Learned estimates of DFT results for possibly hypothetical materials:

Compound	Symmetry	System	Theory	Remark	Result
CsMg<sub>3</sub>SnBiTe<sub>9</sub>	C2	-	ML-HSE	-	predicted band gap 1.49 eV
Co alloyed with Li (T = 550 K)	-	-	ML-r²SCAN	-	grain boundary segregation free energy -0.24 eV
LaNi<sub>3</sub>/AlAs (110)	-	-	ML-r²SCAN	-	energy per unit interface area -0.52 J/m^2
Ti<sub>3</sub>SnHg<sub>6</sub>SO<sub>13</sub>	Fddd	-	ML-r2SCAN+rVV10	-	ΔH<sub>f</sub> -1.67 eV atom⁻¹
C<sub>6</sub>H<sub>16</sub>Cl<sub>6</sub>N<sub>4</sub>O<sub>4</sub>Re	P-1	-	ML-HSE	-	ΔH<sub>f</sub> -0.55 eV atom⁻¹
GaSb/Al0.1875Ga0.8125As0.1875P0.375Sb0.4375 on GaAs(001)	-	-	ML-HSE06 with spin–orbit coupling	this method failed a lab check	barrier height for electrons going from the first layer to the second layer 0.13 eV
Sr<sub>2</sub>Cu(Pt<sub>2</sub>O<sub>4</sub>F<sub>2</sub>)(PtO<sub>3</sub>)<sub>2</sub>	P-1	-	ML-r²SCAN	-	predicted band gap 0.85 eV
Ga (010)/Zr-terminated orthorhombic perovskite-type CaZrO<sub>3</sub> (010) interface	-	-	ML-r2SCAN+rVV10	this method failed a lab check	work of separation (WoS) 0.97 J/m^2
SrYSiO<sub>4</sub>	P-31m	O vacancy	ML-r2SCAN with HSE06 band edges	further charges may be stable	transition level ε(+1/0) measured from the VBM 1.45 eV
Ta<sub>2</sub>YN<sub>3</sub>	P-3m1	(10-14) surface plane	ML-RPBE	-	energy of nitrogen adsorption with the revised Perdew–Burke–Ernzerhof (RPBE) functional -0.18 eV
ZnSbPO6	P-31c	(10-12) surface, from the bulk band edges	ML-HSE	-	valence band maximum below the vacuum level 9.39 eV
LaMn<sub>2</sub>Ge<sub>2</sub>	I4/mmm	(301) surface plane	ML-r²SCAN	-	E<sub>vac</sub> − E<sub>F</sub> 3.57 eV